Rb2O(110) contacted by hexagonal NbN(10-12), lattice match 4 was studied in ML-r²SCAN+rVV10 with HSE06 band edges (remark: this method failed a lab check), where its electron barrier equals 0.21 eV.
Ba2PbO4(001) contacted by TaB(111) was studied in ML-r²SCAN+rVV10 with HSE06 band edges (remark: this method failed a lab check), where its electron barrier equals -0.27 eV.